Output of a DFT surrogate for real and hypothetical materials (not calculations):

Li4Al3Zn10Ag11 (I4/mmm), Ag migration by the interstitial mechanism, path: the easiest
functional: ML-r²SCAN on a learned potential's paths
Em: 0.18 eV